Output of a DFT surrogate for possibly hypothetical materials (not simulated directly):

Crystal	Symmetry	Theory	Result
La3Co5Ni4Ge8	P3m1	ML-r2SCAN+rVV10	energy of the lowest non-ferromagnetic order relative to the ferromagnetic state -7 meV per magnetic atom
InGa7Sn3Se26(101) surface	P-421m	ML-r2SCAN+rVV10	energy of filled surface states above the top of the valence band 0.223 eV
BaSnO4	Cmmm	ML-PBEsol+U	birefringence 0.226
KIn(IO3)4	P-1	ML-r2SCAN+rVV10	bandgap calculated with spin–orbit coupling (SOC) 3.72 eV
CaFeTa2N4	Cmcm	ML-r2SCAN	ħω_p (max) 1.96 eV
Sr5In4MoRu2	R-3m	ML-r2SCAN	ε2 at 2 eV excluding the intraband (Drude) term 14.5
YFeH6	R-3m	ML-r2SCAN shifted to the HSE06 gap	threshold energy for direct absorption of 1 per micrometer 2.99 eV
R-3m RbLaO2 (10-14) covered by Pnna GeAsSe (001), coincidence cell 2	-	ML-r2SCAN+rVV10 with HSE06 band edges	conduction band offset ΔEc (positive if lower in RbLaO2) -3.27 eV
SnOF2	Pnna	ML-r2SCAN+rVV10	electron mass parallel to the c-axis 0.46 m_0
Cu4O(WO3)3	P-1	ML-r2SCAN	hydrostatic pressure coefficient of the energy gap -3 meV/GPa
Tl2GeI2F2	I4/mmm	ML-r2SCAN+rVV10 shifted to the HSE06 gap	long-wavelength refractive-index anisotropy 0.193
Au8GaSc4	Amm2	ML-r2SCAN	product of resistivity and mean free path 21.1 ×10⁻¹⁶ Ω m²
MgThS3	Cmcm	ML-r2SCAN+SOC	SOC-induced spin-splitting parameter α (conduction band) 0.0000 eV Å
Y8Cr4Si5Sb2S2	C2/m	ML-r2SCAN	reflectance at 650 nm 43.4 %
La2Pt4CoSb3	P-4m2	ML-r2SCAN	ε2 at 0.75 eV excluding the intraband (Drude) term 32.8
ScCu6Ni2	R-3	ML-r2SCAN	elastic modulus c13 103 GPa